Calculated results with some random noise added

Calculations on a complex of a La atom occupying a Hf site and substitutional Sc on the Hf sublattice in monoclinic HfO2 with approximate HSE06 (remark: the host may rearrange around La_Hf–Sc_Hf(0)) yield a 0/-2 level relative to the VBM of 1.48 eV.
Calculations on La occupying one Al site as a nearest neighbour of substitutional Si on the Al site in alpha-Al2O3 with approximate HSE06 yield a transition level above valence band (+2/+1) of 0.64 eV.
Calculations on a N_i interstitial beside phosphorus on the silicon site in 4H-SiC [P63mc] with approximate HSE06 yield a +1/0 ionization level above the VBM of 1.63 eV.